Estimates for ideal, clean interfaces

## WSi-ended W5Si3-structured W5Si3(110)/Re(0001) interface
ML-predicted r2SCAN+rVV10 results
remark: this method has passed no lab check, and failed one on pairs that react
separation work: 5.04 J/m2

## fcc Pd(110)/wurtzite CuI(10-10) interface
ML-predicted r2SCAN+rVV10 results
remark: this method failed a lab check: work of separation
ideal work of separation (W_sep): 1.82 J/m2

## tetragonal Ti5Te4(110)/tetragonal V3B2(100) interface
ML-predicted r2SCAN+rVV10 results
ideal work of separation (W_sep): 2.24 J/m2

## cubic BaMoO3(110)/2H-AgAlO2(10-10) interface
ML-predicted r2SCAN+rVV10 results
remark: this method failed a lab check: work of separation
ideal work of separation (W_sep): 0.95 J/m2